# Output of a DFT surrogate

[ML-r2SCAN+rVV10] CdSr2AsP [Cmc21, #36], (221) slab, from the bulk band edges: ionization energy = 3.37 eV
[ML-HSE06] NaGe3P3 [Pmc21, #26], (120) slab, from the bulk band edges: ionization energy = 5.14 eV
[ML-HSE06] MgCo2O4 [Pnma], (101) surface, from the bulk band edges: ionization energy = 7.22 eV
[ML-r2SCAN] AlGaI4 [Pnna, #52], (101) slab, from the bulk band edges: ionization energy = 6.19 eV
[ML-r2SCAN+rVV10] Cu2SrS2 [Pnma, #62], (101) slab, from the bulk band edges: ionization energy = 3.94 eV
[ML-HSE06] RuCl4O12 [P42/n, #86], (110) slab, from the bulk band edges: ionization energy = 8.85 eV
[ML-r2SCAN+U] FeCrMgF9 [P-43m, #215], (100) slab, from the bulk band edges: ionization energy = 9.57 eV
[ML-HSE06] Gd2Li3Na3S6 [Fmmm, #69], (010) slab, from the bulk band edges: ionization energy = 5.25 eV
[ML-r2SCAN+rVV10] SnBa3P3 [P21/c, #14], (010) slab, from the bulk band edges: ionization energy = 3.15 eV
[ML-r2SCAN+rVV10] YGeS3 [P21/c], (10-1) surface, from the bulk band edges: ionization energy = 5.77 eV
[ML-r2SCAN] AuVO4 [Cmcm], (112) surface, from the bulk band edges: ionization energy = 7.68 eV
[ML-r2SCAN] GaNb3O9 [Pmc21], (110) surface, from the bulk band edges: ionization energy = 7.69 eV
[ML-HSE06] Sn2Se3S [Pmn21, #31], (210) slab, from the bulk band edges: ionization energy = 6.51 eV
[ML-HSE06] SrMnCrP2O8 [P-1, #2], (001) slab, from the bulk band edges: ionization energy = 5.09 eV
[ML-r2SCAN+rVV10] InGdCa2SrTe6 [P-1, #2], (10-1) slab, from the bulk band edges: ionization energy = 4.99 eV
[ML-HSE06] Mn2BaSi2O7 [Cmcm, #63], (001) slab, from the bulk band edges: ionization energy = 5.52 eV